Surrogate-model predictions

bixbyite In2O3 (Ia-3), S on O's site next to S on O's site
functional: surrogate DFT-HSE06
remark: shallow levels aren't counted
(4+/6+) charge transition level above the VBM: 0.43 eV